Rough figures, taken from calculations and perturbed at random

With approximate DFT-HSE06, we obtain for Ta diffusing interstitially in hexagonal La$_{2}$O$_{3}$ (q=+5) a migration energy in the (0 0 1) plane of 2.1 eV. With approximate DFT-r2SCAN, we obtain for Ag diffusing interstitially in corundum Al$_{2}$O$_{3}$ (q=+1) a migration energy in the (0 0 1) plane of 1.38 eV. Calculations on Be migration by the interstitial mechanism in YOF (space group R-3m) (rhombohedral, charge +2) with approximate DFT-r2SCAN yield a migration energy in the (0 0 1) plane of 0.54 eV. With approximate DFT-r2SCAN, we obtain for Hf diffusing interstitially in zinc-blende GaP (q=+4) a migration barrier in all three dimensions of 2.61 eV. Calculations on Mo diffusing interstitially in α-quartz GeO$_{2}$ (q=+2, unpaired electrons: 2) with approximate DFT-HSE06 yield a migration energy along [0 0 1] of 1.04 eV. With approximate DFT-HSE06, we obtain for Ge migration by the vacancy mechanism in Sc2O3 (space group Ia-3) (bixbyite, on Sc's site, paired with a vacancy of Sc, charge -2) a migration barrier in all three dimensions of 2.83 eV. Calculations on Sb diffusing interstitially in hexagonal BN (q=+1, unpaired electrons: 2) with approximate DFT-HSE06 yield a migration energy in the (0 0 1) plane of 0.08 eV. Calculations on S migration by the vacancy mechanism in ZnSe (space group F-43m) (zinc-blende, on Se's site, paired with a vacancy of Se, charge 0) with approximate DFT-HSE06 yield a migration barrier in all three dimensions of 3.03 eV. Calculations on Ta-vacancy-assisted migration of Ta-site Nb in bcc Ta with approximate DFT-r2SCAN yield a migration barrier in all three dimensions of 0.41 eV. Calculations on La migration by the interstitial mechanism in HfSiO4 (space group I41/amd) (zircon-type, charge +3) with approximate DFT-r2SCAN yield a migration energy along [0 0 1] of 1.59 eV. With approximate DFT-HSE06, we obtain for Pt diffusing interstitially in diamond-cubic Ge (q=0) a migration barrier in all three dimensions of 0.34 eV. With approximate DFT-r2SCAN, we obtain for N-vacancy-assisted migration of N-site O in WC-type TaN a migration energy in the (0 0 1) plane of 3.47 eV. Calculations on H migration by the interstitial mechanism in TiSi2 (space group Fddd) (C54) with approximate DFT-r2SCAN yield a migration energy along [1 1 0] of 0.39 eV. Calculations on Cl diffusing interstitially in tetragonal ZrO$_{2}$ (q=+1) with approximate DFT-r2SCAN (remark: r2SCAN's barrier changed by -1.27 eV from the smaller supercell to the larger, so it may not be converged in the cell's size; With this defect the whole of the smaller supercell can distort from the tetragonal structure, and fall in r2SCAN by 1.2 eV) yield a migration energy in the (0 0 1) plane of 1.3 eV. With approximate DFT-r2SCAN, we obtain for Ta migration by the interstitial mechanism in WSe2 (space group P63/mmc) (bulk 2H, charge 0, unpaired electrons: 5) (remark: If the spin changes on the way, to 1 unpaired electrons, the barrier in r2SCAN could be as low as 1.43 eV; If the spin changes on the way, to 3 unpaired electrons, the barrier in r2SCAN in the smaller cell could be as low as 1.36 eV) a migration energy in the (0 0 1) plane of 1.83 eV. With approximate DFT-r2SCAN, we obtain for Si-vacancy-assisted migration of Si-site Al in diamond-cubic Si (q=0, unpaired electrons: 1) a migration barrier in all three dimensions of 1.66 eV.